Machine-learning estimates, not calculations

With ML-predicted r²SCAN+rVV10, we obtain for P2/c GdTaO4(001) on P42/nmc ZrO2(100) a work per unit area to separate the interface into two free surfaces of 1.6 J/m^2.

With ML-predicted r²SCAN+rVV10, we obtain for Co2AlSi2(0001) on top of ZnSe(111)A (remark: this method failed a lab check: work of separation) a work per unit area to separate the interface into two free surfaces of 1 J/m^2.

With ML-predicted r²SCAN+rVV10, we obtain for ScAl3(110) on top of Ba3As2O8(0001) (remark: this method failed a lab check: work of separation) a work per unit area to separate the interface into two free surfaces of 0.7 J/m^2.

With ML-predicted r²SCAN+rVV10, we obtain for TiSb2(101) on top of NiGe(001) a work per unit area to separate the interface into two free surfaces of 1.8 J/m^2.

With ML-predicted r²SCAN+rVV10, we obtain for R-3 NaBiO3(0001) on Fm-3m KH(100) a work per unit area to separate the interface into two free surfaces of 0.6 J/m^2.

Calculations on tetragonal MoO2(101) on top of NdBO3(011) with ML-predicted r²SCAN+rVV10 (remark: this method failed a lab check: work of separation) yield a work per unit area to separate the interface into two free surfaces of 1.4 J/m^2.

With ML-predicted r²SCAN+rVV10, we obtain for Li(100) on top of HfSi2(001) a work per unit area to separate the interface into two free surfaces of 1.9 J/m^2.

With ML-predicted r²SCAN+rVV10, we obtain for PtSn(10-10) on top of ScF3(110) (remark: this method failed a lab check: work of separation) a work per unit area to separate the interface into two free surfaces of 0.4 J/m^2.